Estimated by a model fitted to DFT

With ML-estimated r2SCAN+rVV10, we obtain for the ZrB2(0001)/Na(110) interface a work of separation W_sep of 1.98 J m-2.
Calculations on the BaTe(100)/SnO2(100) interface with ML-estimated r2SCAN+rVV10 yield a work of separation W_sep of 0.83 J m-2.